Rough figures, taken from calculations and perturbed at random

Q: What does approximate DFT-HSE06 give for the v_{O}-v_{Ti} complex in anatase TiO2 in #141 (remark: the host may rearrange around v_O–v_Ti(+2); a lower state of v_O–v_Ti(+2) may be missing; the host may rearrange around v_O–v_Ti(+1))?
A: The (2+/+) charge transition level below the CBM is 2.33 eV.

Task: estimate the approximate DFT-HSE06 result for C_{O} in monoclinic HfO2 in #14.
Answer: (+/2-) charge transition level below the CBM 2.35 eV

Task: estimate the approximate DFT-HSE06 result for Ga on Zr's site next to Sr on Zr's site in monoclinic ZrO2 in P21/c (remark: the host may rearrange around Ga_Zr–Sr_Zr(0); the host may rearrange around Ga_Zr–Sr_Zr(-1)).
Answer: (0/-) charge transition level below the CBM 4.77 eV

Q: What does approximate DFT-HSE06 give for the N_{O}-H_{i} complex in bixbyite In2O3 in #206 (remark: N_O–H_i(+6) is lower with its parts further apart; N_O–H_i(+6) may not be converged; N_O–H_i(+4) may not be converged; the host may rearrange around N_O–H_i(+6))?
A: The (6+/4+) charge transition level below the CBM is 2.51 eV.